Output of a DFT surrogate for known or invented materials (not simulated directly):

ML-r2SCAN+rVV10 with HSE06 band edges gives O-site N (N_O) in MoO(P2O7) (space group C2/m) (remark: further charges may be stable) an E(0/-1) - E_VBM of 1.6 eV. ML-HSE06 hybrid DFT gives O-site N (N_O) in NiGe2O5 (space group P-1) (remark: further charges may be stable) an E(0/-1) - E_VBM of 1.8 eV. ML-r2SCAN+rVV10 gives SiO2–Y2O3–WO3–In2O3 glass (39.5 mol% SiO2, 19.1 mol% Y2O3, 33.1 mol% WO3, 8.3 mol% In2O3) (remark: a learned potential made the glass) a density of 5.0 g/cm3. ML-r2SCAN+rVV10 with HSE06 band edges predicts that Re(0001) on BaO-ended BaZrO3(001) (cubic perovskite structure) has an n-type Schottky barrier of 1.5 eV. ML-r2SCAN on a learned potential's paths predicts that Ga vacancy (v_Ga) diffusion in Ga2Si2O7 (space group C2/m) (ion charge: 3, path: the easiest) has an Em of 1.5 eV. ML-r2SCAN meta-GGA predicts that a Nb2ZrC2(010) slab (space group C2/m) has a work function Φ of 3.6 eV. ML-r2SCAN meta-GGA gives Ba6La3Ni5Pd10 (space group P21/m) (remark: without LO-TO splitting) a maximum zone-center phonon frequency (no LO-TO splitting) of 223 cm-1. ML-r2SCAN meta-GGA gives K3BaAc2O6 (space group C2/m) a plasma energy of 0.8 eV. ML-r2SCAN+rVV10 predicts that whewellite (CaC2O4·H2O) has a shear modulus G of 22 GPa. ML-r2SCAN meta-GGA predicts that NaV2Ir3Pd3 (space group I4/mmm) has a shear modulus G of 65 GPa. ML-r2SCAN+rVV10 gives C14H32Br6P2Nb (space group P-1) a hole effective mass mh* of 22 m_e. ML-r2SCAN+rVV10 predicts that a stack of two AgAsH2O2 monolayers (remark: this method failed a lab check) has a work of separation of 0.29 J m⁻². ML-r2SCAN meta-GGA predicts that the (10-10) surface of RbTbO2 (space group P63/mmc) (remark: 4f levels left out) has an ionization potential (IP) of 3.5 eV. ML-r2SCAN meta-GGA predicts that the Al–Si exchange defect in AlSiS3 (space group P-1) (charge: 0) has a formation energy of a close antisite pair of 1.2 eV. ML-r2SCAN meta-GGA gives an amorphous SiO2/HfO2 stack with an oxide layer whose cations are 75% scandium and 25% germanium (remark: a learned potential made the glass; this method failed a lab check; the HfO2 is largely crystalline) a threshold voltage shift of -0.12 V. ML-r2SCAN with HSE06's shift gives In2O3–SnO2–SiO2–WO3 glass (29 mol% In2O3, 43.9 mol% SnO2, 15.5 mol% SiO2, 11.6 mol% WO3) (remark: a learned potential made the glass; this method failed a lab check) an estimated Tauc gap energy ET of 3.1 eV.